Output of a DFT surrogate.

| Crystal | Space group | Method | Remark | Result |
|---|---|---|---|---|
| amorphous Hf61W33La6 oxide | - | ML-r2SCAN+rVV10 | a learned potential made the glass | modulus of elasticity 85 GPa |
| C4H12N2O10P2V2 (011) surface | P21/c, #14 | ML-r2SCAN+U+rVV10 | - | surface formation energy 0.63 J m⁻² |